Formula	Symmetry	Functional	Result
C₁₀H₈N₁₄Cd	P1̄	ML-r2SCAN+rVV10	universal anisotropy 5
Mg₅Pd₂Sr	Immm	ML-DFT (r2SCAN)	imaginary part of the interband dielectric function at 1.25 eV 20
HfMgMnS₃	Cmcm	ML-DFT (r2SCAN)	heat capacity per unit mass at constant volume and 298 K 0.39 kJ/(kg K)
Ga₃O₆Sc	P2₁/c	ML-DFT (r2SCAN)	predicted Eg (direct) 3.7 eV
Y2S2BrF	Pmm2	ML-r2SCAN+rVV10 shifted to the HSE06 gap	photovoltaic efficiency limit of a 0.5 μm film from direct optical transitions 0 %
OsP₃Ru₂Ti₃	Cm	ML-r2SCAN+rVV10	cell volume per atom 14 Å3/atom
Al₂C₆P₃SiTi₁₂	P1	ML-DFT (r2SCAN)	daylight transmission at 10 nm thickness 25 %
K2Na4Sn3F18	P-42m	ML-DFT (r2SCAN)	normal-incidence reflectance below the band gap 0.028